a-(Bi$_2$O$_3$)$_{0.333}$(TeO$_2$)$_{0.333}$(ZrO$_2$)$_{0.333}$
functional: ML-r²SCAN+rVV10
remark: a learned potential made the glass
formation energy: -1.91 eV/atom